These calculated values have been blurred a little, so none is exact

With approximate DFT-HSE06, we obtain for a nearest-neighbor V_Ga–Ge_Ga pair in monoclinic gallium sesquioxide (remark: the host may rearrange around Ge_Ga–v_Ga(+1); v_Ga(+2) can rearrange into a lower defect; the host may rearrange around v_Ga(+2); v_Ga can rearrange into a lower defect) an E_bind (positive = bound) for Fermi level at the host's own trapped hole's level of -1.54 eV.

With approximate DFT-HSE06, we obtain for C on Al's site next to La on Al's site in α-Al2O3 [R-3c] (remark: C_Al–La_Al(-3) has rearranged away from the named sites; the host may rearrange around C_Al(-3)) an E_bind (positive = bound) for (C_Al-La_Al)′′′ formed from C_Al′′′ + La_Al× of 0.71 eV.